Compound, Symmetry, Method, Elastic constant C44 [GPa]
MnRbPO₄, P2₁, ML-r2SCAN+U, 16.9
BiSc₄Te₃, Cmmm, ML-r2SCAN, 36.1
La₃Ba₂C₂N₃, I4/mmm, ML-r2SCAN, 16.8
Pt₂Ni₃, Immm, ML-r2SCAN, 114.4
CuAlTbSi₂, I4̄2m, ML-r2SCAN, 49.9
C₉H₉Br₃, P1̄, ML-r2SCAN+rVV10, 7.4
NaH₄Se₄O₄, C2, ML-r2SCAN, 9.8
GaHf₂C, P6₃/mmc, ML-r2SCAN+rVV10, 103.3
PdRhMg₂, P4/mmm, ML-r2SCAN, 77.4
CaMnSi2O6, C2/c, ML-r2SCAN+U, 64.2
ordered Hf₃.₅Zr₃.₅CoS₈O₈, I4̄2d, ML-r2SCAN, 51.4
AuGaLa₄, C2/c, ML-r2SCAN, 18.6
Lu₃Nd₄Ge₂S₆, Pmm2, ML-r2SCAN, 47.4
Lu5AsSe4, Immm, ML-r2SCAN, 34.5
ordered Al₀.₈₇₅In₀.₁₂₅Te₂Au, Pmc2₁, ML-r2SCAN+rVV10, 13.7
Mn₂Sc, P6₃/mmc, ML-r2SCAN, 58.2
MnTi3N4, I-42m, ML-r2SCAN, 98.8
LaAl₃B₄Se₁₂, R32, ML-r2SCAN+U and HSE06, 16.5
Sn₂Ti₂HfC₂, R3̄m, ML-r2SCAN, 58.9
Mg3Ru3AlGe2, P-62m, ML-r2SCAN, 69.4
SmY4Sn2Ge2Pd2, I4/mmm, ML-r2SCAN, 38.3
Al₂BaAg₂, C2/c, ML-r2SCAN, 23.2
Al₂Rh₃Mn, P3̄m1, ML-r2SCAN, 99.7
Hf₃TaFe₂, P2₁/m, ML-r2SCAN+rVV10, 62.3